an ML model of the study of a defect (r²SCAN+rVV10, against HSE06's band edges, with one trapped carrier's self-interaction removed) predicts that Sb_Te in aluminum telluride Al₂Te₃ (P2₁/c, No. 14) (remark: further charges may be stable) has a defect's formation energy in mid-gap, under the growth that favours it of 0.89 eV.